{"compound": "PtNi₃Co₆Fe₂", "space_group": "P2/m, No. 10", "system": "(100) face", "method": "ML-DFT (r2SCAN)", "*H₂O adsorption energy ΔE from r2SCAN [eV]": -0.52}
{"compound": "WNb₄GeB₂", "space_group": "I4/mcm, No. 140", "system": "(001) face", "method": "an ML model of the study of adsorption in HSE06+D4 (starting from r2SCAN's structures)", "H adsorption energy (HSE06+D4) [eV]": -1.35}